orthorhombic NiN₂O₆ (No. 60) by ML-r2SCAN+U → effective mass of holes 4.8 m_0
BaPt2P3 (P21/c), Ge on P's site by ML-HSE06 (remark: further charges may be stable) → E(+/0) - E_VBM 0.06 eV
triclinic Ir₂OsTe₈(010) surface (No. 2) by ML-RPBE → RPBE-calculated oxygen adsorption energy ΔE_O* 1.59 eV
monoclinic LaTi₇Al₂GeBiO₂₂ (No. 15) by ML-r²SCAN → electron effective mass m* 4.6 m_0
orthorhombic Cs₄Ag₂AsP (No. 38) by ML-r2SCAN+rVV10 → effective mass of holes 2.18 m_0
AgMg(110) on VB(111) by ML-r2SCAN+rVV10 (remark: this method failed a lab check) → ideal work of separation 2.59 J/m²
PbZr₀.₂₅Sn₀.₇₅O₃/Ba₀.₅Sr₀.₅Zr₀.₂₅Hf₀.₇₅O₃ heterojunction on SrTiO₃(001) by an ML model of a dielectric-dependent hybrid + spin-orbit coupling (remark: this method failed a lab check) → conduction band lineup (second layer measured from the first layer) 1.50 eV
ScIr (P4/mmm) by ML-r²SCAN (remark: without LO-TO splitting) → highest optical phonon frequency at Γ 241 cm^-1
monoclinic Lu₂NiO₅(001) surface (No. 12) by ML-r2SCAN+U → VBM depth below vacuum 6.13 eV
BaZr (P4/mmm) by ML-r²SCAN → incompressibility 22.5 GPa
monoclinic CuGa₂Cl₈ (No. 14) by ML-r2SCAN+rVV10 → electron effective mass m* 29 m_0
amorphous 41.5In₂O₃–51.9SnO₂–6.7Al₂O₃ (mol%) by ML-r²SCAN (remark: a learned potential made the glass) → static dielectric constant 15.2
Zr5SiSn3 (P63/mcm), (0001) surface by ML-r²SCAN → surface energy 1.71 J/m²
HoAgTe2 (P-421m) by ML-r2SCAN and r2SCAN+rVV10 → static relative permittivity 17.6
orthorhombic La₂Ga₅Fe₄Rh₆Au₂ (No. 65) by ML-r²SCAN → shear modulus G 59 GPa
tetragonal Ba₁₄NaSr₂Li₇Cr₈O₄₈ (No. 139) by ML-r²SCAN → bare plasma frequency ω_pl 0.62 eV
NiW on a-HfSiO₄ by ML-r²SCAN (remark: a learned potential made the glass; this method failed a lab check) → Φ_m,eff 4.42 eV
triclinic SrLi₃LaP₅N₂(100) surface (No. 1) by ML-r²SCAN → surface energy 0.57 J/m²
monoclinic Sn₃(AsO₄)₂ (No. 14) by ML-r²SCAN → lattice contribution to the thermal conductivity at room temperature (directional average, single isotope per element, r2SCAN + BTE) 0.91 W m⁻¹ K⁻¹
orthorhombic Lu₂WO₆ (No. 19), N-on-O substitution by ML-HSE06 (remark: further charges may be stable) → E(+/0) - E_VBM 2.01 eV
Pm-3m TmIn3(100) on I41/a CaMoO4(001) by ML-r2SCAN+rVV10 with HSE06 band edges (remark: this method failed a lab check; 4f levels left out) → Schottky barrier height for electrons 0.37 eV
Rb3Ta2Re9As10 (P2/m) by ML-r²SCAN → estimated electronic band gap 0.00 eV
ErAs/CdTe(110) interface by ML-r²SCAN → energy per unit interface area 0.22 J/m²
cubic Bi₂Mn₃O₉(110) surface (No. 197), from the bulk band edges by ML-HSE06 → VBM depth below vacuum 7.03 eV
cubic La₄RhIn₁₂ (No. 229) by ML-r²SCAN → incompressibility 64 GPa
amorphous Zn43W27Ge26In4 oxide by ML-r2SCAN+rVV10 (remark: a learned potential made the glass) → per-atom formation energy -1.89 eV atom⁻¹
orthorhombic ZnGeAsP (No. 24) by ML-r²SCAN (remark: without LO-TO splitting) → highest optical phonon frequency at Γ 363 cm^-1
rhombohedral Cs₁₂I₂Br₃O₃ (No. 146) by ML-r2SCAN+rVV10 → estimated electronic band gap 0.00 eV
amorphous SiO2/HfO2 with an oxide layer of 75% Nb and 25% La by ML-r²SCAN (remark: a learned potential made the glass; this method failed a lab check; the HfO2 is largely crystalline) → change in threshold voltage -0.280 V
Ni₆₄P₁₉B₁₇ glass by ML-r²SCAN (remark: a learned potential made the glass) → per-atom formation energy -0.28 eV atom⁻¹
CrMoO3 (R3c) by ML-r²SCAN → electronic dielectric constant 7.73
orthorhombic HgZn₂Si₃As₆ (No. 43) by ML-r²SCAN → optical dielectric constant calculated with r2SCAN 12.3